NiTe₂ contact to 1L-MoSSe (S side down)
functional: ML-r2SCAN+rVV10
work of separation without relaxation: 0.30 J/m^2

Rh(100) contact to 1L-MoSSe (Se side down)
functional: ML-r2SCAN+rVV10
work of separation without relaxation: 1.57 J/m^2

monolayer BiOCl on RuO2(110)
functional: ML-r2SCAN+rVV10
work of separation without relaxation: 0.43 J/m^2

HfN(100) contact to 1L-MoSSe (Se side down)
functional: ML-r2SCAN+rVV10
work of separation without relaxation: 1.19 J/m^2

Ir(111) contact to 1L-GaTe
functional: ML-r2SCAN+rVV10
work of separation without relaxation: 1.23 J/m^2

Ir(100) contact to 1L-MoSi₂N₄
functional: ML-r2SCAN+rVV10
work of separation without relaxation: 0.54 J/m^2

Ru(0001) contact to 1L-ZrSe₃
functional: ML-r2SCAN+rVV10
work of separation without relaxation: 2.22 J/m^2

monolayer MoTe2 on MoSi2(110)
functional: ML-r2SCAN+rVV10
work of separation without relaxation: 0.92 J/m^2

monolayer PtSe2 on Cd(10-10)
functional: ML-r2SCAN+rVV10
work of separation without relaxation: 0.50 J/m^2

Pt(111) contact to 1L-PdS₂
functional: ML-r2SCAN+rVV10
work of separation without relaxation: 1.49 J/m^2

Ag(111) contact to 1L-ZrSe₂
functional: ML-r2SCAN+rVV10
work of separation without relaxation: 0.84 J/m^2

IrTe₂ contact to 1L-α-In₂Se₃ (octahedral In down)
functional: ML-r2SCAN+rVV10
work of separation without relaxation: 0.33 J/m^2

monolayer TiS3 on Cu(100)
functional: ML-r2SCAN+rVV10
work of separation without relaxation: 1.55 J/m^2

monolayer HfS2 on Os(0001)
functional: ML-r2SCAN+rVV10
work of separation without relaxation: 1.40 J/m^2

ZrTe₂ contact to 1L-HfSe₂
functional: ML-r2SCAN+rVV10
work of separation without relaxation: 0.24 J/m^2

WSi₂(110) contact to 1L-Sb₂Te₃
functional: ML-r2SCAN+rVV10
work of separation without relaxation: 1.38 J/m^2

HfSiS contact to 1L-MoSSe (Se side down)
functional: ML-r2SCAN+rVV10
work of separation without relaxation: 0.30 J/m^2

VSe₂ contact to 1L-ZrSe₂
functional: ML-r2SCAN+rVV10
work of separation without relaxation: 0.27 J/m^2

Tl(0001) contact to 1L-GaTe
functional: ML-r2SCAN+rVV10
work of separation without relaxation: 0.37 J/m^2

TiN(110) contact to 1L-PtSe₂
functional: ML-r2SCAN+rVV10
work of separation without relaxation: 1.72 J/m^2

Sb(011̄2) contact to 1L-GaSe
functional: ML-r2SCAN+rVV10
work of separation without relaxation: 0.29 J/m^2

Ni(111) contact to 1L-ZrSe₂
functional: ML-r2SCAN+rVV10
work of separation without relaxation: 1.33 J/m^2

monolayer HfS2 on Bi(01-12)
functional: ML-r2SCAN+rVV10
work of separation without relaxation: 0.34 J/m^2

W(100) contact to 1L-SnS₂
functional: ML-r2SCAN+rVV10
work of separation without relaxation: 7.99 J/m^2

AuIn₂(111) contact to 1L-ZrSe₂
functional: ML-r2SCAN+rVV10
work of separation without relaxation: 0.57 J/m^2

Ti(0001) contact to 1L-Bi₂Se₃
functional: ML-r2SCAN+rVV10
work of separation without relaxation: 5.69 J/m^2

monolayer α-In2Se3 (octahedral In down) on Bi(01-12)
functional: ML-r2SCAN+rVV10
work of separation without relaxation: 0.38 J/m^2

Ag(111) contact to 1L-antimonene
functional: ML-r2SCAN+rVV10
work of separation without relaxation: 0.90 J/m^2

Pb(100) contact to 1L-Bi₂Te₃
functional: ML-r2SCAN+rVV10
work of separation without relaxation: 0.39 J/m^2

monolayer SnO on graphite
functional: ML-r2SCAN+rVV10
work of separation without relaxation: 0.22 J/m^2

Rh(100) contact to 1L-Sb₂Te₃
functional: ML-r2SCAN+rVV10
work of separation without relaxation: 3.07 J/m^2

Ir(110) contact to 1L-HfSe₂
functional: ML-r2SCAN+rVV10
work of separation without relaxation: 1.63 J/m^2